Learned estimates of DFT results for materials that may not exist (not simulated directly).

non-crystalline SiC<sub>0.35</sub>N<sub>1.15</sub> (mass density 2.972 g cm⁻³) / ML-r2SCAN (remark: a learned potential made the glass) / static dielectric constant 9.1
non-crystalline Mg-Ga-O (cation ratio Mg:Ga = 54:46) / ML-r2SCAN (remark: a learned potential made the glass) / static dielectric constant 10.8
non-crystalline La<sub>22.9</sub>Al<sub>17.7</sub>Sr<sub>2.6</sub>O<sub>43.8</sub>N<sub>13.1</sub> / ML-r2SCAN (remark: a learned potential made the glass) / static dielectric constant 19.8
amorphous Zn36In35Al18Sn11 oxide / ML-r2SCAN (remark: a learned potential made the glass) / static dielectric constant 13.7
non-crystalline Sn-La-In-O (cation ratio Sn:La:In = 61:32:7) / ML-r2SCAN (remark: a learned potential made the glass) / static dielectric constant 17.2
non-crystalline Ta-Mg-Pb-O (cation ratio Ta:Mg:Pb = 44:39:17) / ML-r2SCAN (remark: a learned potential made the glass) / static dielectric constant 17.3
non-crystalline sodium-carbon-hydrogen (37 at.% Na, 25 at.% C and 38 at.% H, mass density 2.255 g cm⁻³) / ML-r2SCAN (remark: a learned potential made the glass) / static dielectric constant 9.5
non-crystalline silicon-selenium-sulfur (47 at.% Si, 24 at.% Se and 29 at.% S) / ML-r2SCAN (remark: a learned potential made the glass) / static dielectric constant 6.83
non-crystalline SiC<sub>0.124</sub> (mass density 2.433 g cm⁻³) / ML-r2SCAN (remark: a learned potential made the glass) / static dielectric constant 18.1
amorphous Zr91Si9 oxide / ML-r2SCAN (remark: a learned potential made the glass) / static dielectric constant 21.9
amorphous B77Y17Cu6 oxide / ML-r2SCAN (remark: a learned potential made the glass) / static dielectric constant 6.66
non-crystalline Ti<sub>30.1</sub>Y<sub>4.9</sub>O<sub>59.8</sub>N<sub>5.2</sub> / ML-r2SCAN (remark: a learned potential made the glass) / static dielectric constant 30.7
amorphous Zn35Sn33In32 oxide / ML-r2SCAN (remark: a learned potential made the glass) / static dielectric constant 15.2
amorphous Zn61Se34B5 oxide / ML-r2SCAN (remark: a learned potential made the glass) / static dielectric constant 10.9
non-crystalline Ti-doped La<sub>2</sub>O<sub>3</sub> (2 cation % Ti) / ML-r2SCAN (remark: a learned potential made the glass) / static dielectric constant 26.5
non-crystalline Hf<sub>33.2</sub>Mg<sub>4.1</sub>O<sub>47</sub>N<sub>15.7</sub> / ML-r2SCAN (remark: a learned potential made the glass) / static dielectric constant 21.6